Formula & Space group & Method & Estimated band gap E$_g$ [eV] \\
\hline
BaPt$_3$P$_2$ & C2/m & ML-HSE06 with spin-orbit coupling & 0.0 \\
Ba8ZnGa6N12 & Fd-3m & ML-HSE06 & 2.1 \\
ordered Ga$_{0.75}$In$_{0.25}$N & P2$_1$/m & ML-HSEsol & 2.2 \\
Ra$_2$Hf$_2$Si$_3$O$_{12}$ & P2$_1$3 & ML-HSE06 & 6.3 \\
C7H9CuNO7P2 & P-1 & ML-HSE06+D3 & 4.0 \\
ZnCa$_3$Te$_4$ & P$\bar{4}$m2 & ML-HSE06 & 2.5 \\
YS2 & P4/nmm & ML-HSE06 & 0.0 \\
La$_2$Ge$_2$Se$_4$S & P$\bar{3}$m1 & ML-HSE06+D3 & 1.4 \\
ordered SnTe$_{0.25}$S$_{0.75}$ & P2$_1$3 & ML-HSE06 & 1.7 \\
Pb$_4$O$_2$SCl$_2$ & C2/m & ML-HSE06 & 2.3 \\
Cu$_2$SiS$_3$ & C2 & ML-HSE06 & 2.3 \\
Sc$_2$TeS$_2$ & R3m & ML-GW (G₀W₀@r2SCAN) & 1.8 \\
Pd$_3$P$_2$S$_8$ & Cmc2$_1$ & ML-HSE06 & 2.4 \\
Cs$_3$LiIrO$_4$ & C2/c & ML-HSE06 & 2.5 \\
ordered K$_{0.5}$Li$_{0.5}$InSe$_{1.5}$S$_{0.5}$ & Pna2$_1$ & ML-HSE06 & 2.7 \\
MgGa$_3$SnP$_5$ & P1 & ML-DD-r2SCANH with spin-orbit coupling & 2.3 \\
CrRu3 & Pmmn & ML-HSE06 & 0.0 \\
C$_{13}$H$_{18}$ClNO$_2$S & P$\bar{1}$ & ML-HSE06 & 4.9 \\
SrSiP7H7C4O7 & P-1 & ML-HSE06 & 5.2 \\
La$_3$GeB$_2$Ru$_2$Pt$_3$ & R$\bar{3}$m & ML-HSE06 & 0.0 \\
Ba2MgC2O7 & P-421m & ML-GW (G₀W₀@r2SCAN) & 7.7 \\
Sc$_3$Ga$_5$O$_{12}$ & Ia$\bar{3}$d & ML-HSE06+D3 & 5.6 \\
CCdPdO$_3$ & R$\bar{3}$ & ML-HSE06 & 2.2 \\
Li$_2$BaSiS$_4$ & I$\bar{4}$2m & ML-HSE06 & 3.7 \\
VLiCuGa & F$\bar{4}$3m & ML-HSE06 & 0.0 \\
Ca$_6$Sb$_2$AsN & Cmcm & ML-HSE06 & 1.3 \\
Sr2MnPdPtO8 & C2/m & ML-HSE06 & 2.2 \\
Cr$_2$F$_7$ & R3m & ML-HSE06 & 3.0 \\
BaMoN$_3$ & P2$_1$/c & ML-HSE06 & 1.7 \\
K3Co(NO2)6 & Pccm & ML-HSE06 & 4.0 \\
Sc$_2$Sn$_3$I$_4$Br$_4$Cl & P$\bar{3}$m1 & ML-G0W0 with spin-orbit coupling & 1.2 \\
Ca$_5$SnS$_6$ & C2/m & ML-HSE06 & 2.7 \\